* InGaAs (87.5% In)/Al0.25Ga0.75As0.3125Sb0.6875 heterojunction (substrate: In0.25Al0.75As(001)): ML-HSE06 + spin-orbit coupling (remark: this method failed a lab check) band offset VBM(In0.875Ga0.125As) − VBM(Al0.25Ga0.75As0.3125Sb0.6875) -0.41 eV